Estimates, from a fitted model

compound | ML-estimated static dielectric constant
AgAlHg2S4 | 15
SrPr2Ta2O9 (I4/mmm) | 36
AlSnSbO6 | 12
YCoTe3 | 19
FeTm2Se4 | 13
Ba2CoSeO6 | 13
PbTi0.4Sn0.6O3 | 690
TmTiAsSe6 | 30